Surrogate-model predictions

Compound	Functional	Remark	Ideal work of separation [J/m²]
hexagonal La(0001)/orthorhombic Pd<sub>3</sub>Te<sub>2</sub>(021)	estimated r2SCAN+rVV10	-	3.03
P-3m1 TiTe2(0001) on P4/mmm MnPd(110)	estimated r2SCAN+rVV10	-	1.31
cubic SrMg(100)/cubic GaSb(100)	estimated r2SCAN+rVV10	this method failed a lab check: work of separation	2.18
Pnma Nb2C(100) on P42/mnm RuO2(110)	estimated r2SCAN+rVV10	-	4.11
orthorhombic Nb<sub>2</sub>C(100)/cubic NaF(100)	estimated r2SCAN+rVV10	this method failed a lab check: work of separation	1.05
cubic BaO(100)/cubic LuNiSb(100)	estimated r2SCAN+rVV10	-	1.19
P63/mmc MoSe2(0001) on P-3m1 MgBe2N2(0001)	estimated r2SCAN+rVV10	-	0.35
cubic Co<sub>2</sub>MnGa(110)/orthorhombic PdSe<sub>2</sub>(001)	estimated r2SCAN+rVV10	this method failed a lab check: work of separation	1.72
orthorhombic YF<sub>3</sub>(010)/half-Heusler ZrCoBi(110)	estimated r2SCAN+rVV10	-	0.7
L12 NbRh<sub>3</sub>(100)/L12 VRh<sub>3</sub>(100)	estimated r2SCAN+rVV10	-	6.4
tetragonal CuAl<sub>2</sub>(211)/cubic K<sub>2</sub>O(110)	estimated r2SCAN+rVV10	this method failed a lab check: work of separation	1.53
orthorhombic Pd<sub>3</sub>S(001)/monoclinic Pd<sub>5</sub>B<sub>2</sub>(100)	estimated r2SCAN+rVV10	-	2.9